These calculated values have been blurred a little, so none is exact

{"compound": "ferroelectric orthorhombic HfO2", "system": "magnesium–magnesium complex (Mg_Hf–Mg_Hf)", "method": "approximate DFT-HSE06", "remark": "Mg_Hf–Mg_Hf(-4) may not be converged", "(-2/-4) defect level below the bottom of the conduction band [eV]": 3.77}